Machine-learning estimates for possibly hypothetical materials (not calculations)

Ca2Ti11O24 (P1) was studied in ML-r2SCAN+U, where its incompressibility equals 154 GPa.